Estimates, from a fitted model

Columns: ML-estimated Poisson's ratio; ML-estimated melting point [kelvin]; ML-estimated formation enthalpy [eV/atom]
La2DyTaO7 is 0.27 2500 -3.70
Zn3H2Si2O8 is 0.32 1300 -2.22
Gd3Sc3CuGe2 is 0.26 1600 -0.67
HgON5H2 is 0.34 460 0.17
Ti6AlGeC4 is 0.18 2500 -0.89
SbSe is 0.27 890 -0.23
orthorhombic KSrSbS4 (#62) is 0.28 1000 -1.18
BaCaAl4O8 is 0.27 2100 -3.47
orthorhombic Mg2Zn (#70) is 0.27 820 -0.10
W2N is 0.32 2600 -0.18
Ba2Na3I4Br3 is 0.29 850 -1.99
DyRuSn is 0.30 1700 -0.63
cubic Zn3Pt2N (#213) is 0.34 1200 -0.35
cubic AlZrIr2Sb2 (#216) is 0.32 1800 -0.82
C20O19IBr5 is 0.30 490 -0.45
Zn2W is 0.27 1500 0.03
Cs2SeBr6 is 0.26 900 -1.08
Hf6V4B7N3 is 0.20 2700 -1.14
GaGeN12C3 is 0.30 600 0.33
Pb0.9Sn0.1S is 0.28 1200 -0.50
La2NdNbO7 is 0.27 2200 -3.58
TaAgSe2S7 is 0.26 800 -0.39
tetragonal La1.8Ba1.2Cu3O7.1 (#123) is 0.29 1700 -2.25
Al0.776Ca0.024Co6.32W0.88 is 0.29 1500 -0.09